Values estimated by a neural network for materials that may not exist (not simulated directly).

We ran ML-r²SCAN on MnCd2Te3 (I4/m) and found that its static dielectric constant is 9.7.
When Ca2Cd2ZrTi3O12 (P21/c) is calculated with ML-r²SCAN, the shear modulus is 95 GPa.
We ran ML-r²SCAN on MgSiAsP (I2_12_12_1) and found that its mean electron effective mass is 0.34 m_e.
We ran ML-r²SCAN on a learned potential's paths on interstitial silver (Ag_{i}) diffusion in Fr2AgAlF6 (Fm-3m) (ion charge: 2, path: the easiest) and found that its migration barrier is 0.13 eV.